Surrogate-model predictions

## monoclinic hafnia (P2₁/c, #14), lithium interstitial defect neighboring a manganese interstitial defect
ML-predicted HSE06 hybrid DFT results
complex binding energy for Liᵢ• + Mnᵢ× -> (Liᵢ-Mnᵢ)• (energy cost of separating the pair): 0.17 eV